Output of a DFT surrogate for known or invented materials (not first-principles results)

Ba4SrTe5 (R-3m, #166), for T = 300 K
functional: ML-r²SCAN+rVV10
isotopically pure lattice thermal conductivity: 5.3 W/(m K)

Cu2La5MgO13Po(112) slab (P2_1/c, #14)
functional: ML-r²SCAN+U
valence band maximum below the vacuum level: 5.29 eV

LaScSe3/Ba0.5Sr0.5Hf0.25Sn0.75O3 interface, (001) orientation, at the in-plane lattice constant of LaScO3
functional: an ML model of a dielectric-dependent hybrid with spin–orbit coupling
remark: this method failed a lab check
valence band offset of LaScSe3 with respect to Ba0.5Sr0.5Hf0.25Sn0.75O3: 0.86 eV

bilayer Th2CuSe4
functional: ML-r²SCAN+rVV10
remark: this method failed a lab check
separation energy per unit area: 0.328 J m-2

non-crystalline Fe–W–B (63 at.% Fe, 10 at.% W and 27 at.% B)
functional: ML-DFT (r2SCAN)
remark: a learned potential made the glass
material density: 8.97 g cm⁻³

bilayer GePHO3
functional: ML-r²SCAN+rVV10
remark: this method failed a lab check
separation energy per unit area: 0.261 J m-2

Ag2CaIn(31-3) slab (Cm, #8)
functional: ML-DFT (r2SCAN)
E_ads(H) from r2SCAN: -0.23 eV

O14Te12Th13 (P-3m1, #164)
functional: ML-DD-r²SCANH with spin-orbit coupling
predicted VBM–CBM gap: 1.38 eV

Aea2 Si2CN4(100) covered by I4/mcm Ir3Si(001)
functional: ML-r²SCAN+rVV10 with HSE06 band edges
remark: this method failed a lab check
barrier height Φ_Bn: 3.52 eV

K2ZrTeO6 (Fm-3m)
functional: ML-DFT (r2SCAN)
electronic contribution to the dielectric constant: 3.94

NaHf2Ti2VN6 (P-3m1)
functional: ML-DFT-PBEsol
G: 128 GPa

Ga–Si–Sb–Te–S glass (25 at.% Ga, 19 at.% Si, 7 at.% Sb, 41 at.% Te and 8 at.% S)
functional: an ML model of a learned potential
mass density ρ_m: 4.59 g cm⁻³